Estimates, from a fitted model

# ML-estimated volume per atom [Å³/atom]; ML-estimated bulk modulus B [gigapascals]
Ba1 Ca1 H2 O8 V2 is 13.05 56
LiFeSi1.95Ge0.05O6 is 10.46 120
Fe0.17Zr0.9Ge0.1S2 (P-3m1) is 20.9 66
LiBiHI3O10 is 14.34 40
CrSe4 is 23.3 25
Br16 Ga4 Hg11 P4 is 30.3 19
Cu2 Ho2 La4 S11 is 21.5 79
CdCeGe4 is 21.5 70